Machine-learning estimates, not calculations

ML-estimated HSE06 run on 4H-SiC, Re occupying one C site and the Ni interstitial on neighbouring sites finished: equilibrium binding energy at the valence band's top = -0.64 eV
ML-predicted HSE06 run on monoclinic ZrO2, V_Zr-Li_i pair finished: binding energy (positive if they attract) (v_Zr(0) + Li_i(+1) → v_Zr–Li_i(+1)) = 1.72 eV
estimated HSE06 run on monoclinic HfO2 [P21/c], Br on O's site next to interstitial Cu finished: binding energy (positive if they attract) (Br_O(+1) + Cu_i(-1) → Br_O–Cu_i(0)) = 0.88 eV
surrogate HSE06 run on Hf0.5Zr0.5O2 in hafnia's polar orthorhombic form, with Hf and Zr in alternate (001) planes, La on Zr's site next to interstitial K finished: binding energy of the complex formed via La_Zr(-1) + K_i(-1) → La_Zr–K_i(-2) = 0.27 eV
ML-estimated HSE06 run on bixbyite In2O3, nearest-neighbor pair of an extra, interstitial K atom and W in place of one In atom finished: binding energy (positive if they attract) (between neutral defects) = -0.58 eV
ML-predicted HSE06 run on wurtzite AlN [P63mc], As occupying one N site and a single Hf atom replacing Al side by side finished: binding energy (positive if they attract) (As_N(0) + Hf_Al(+1) → As_N–Hf_Al(+1)) = 0.06 eV